Estimated by a model fitted to DFT

{"formula": "cubic Sc2O3", "sg": "Ia-3, #206", "case": "pair made of a Cu interstitial and a P substitutional on O (Cu_i–P_O)", "xc": "ML-estimated HSE06", "remark": "shallow levels aren't counted", "(0/-2) level's depth below the conduction band minimum [eV]": 0.42}
{"formula": "4H-SiC", "case": "pair made of a Bi substitutional on C and a B substitutional on C (Bi_C–B_C)", "xc": "ML-predicted HSE06", "remark": "shallow levels aren't counted", "(0/-2) level's depth below the conduction band minimum [eV]": 0.16}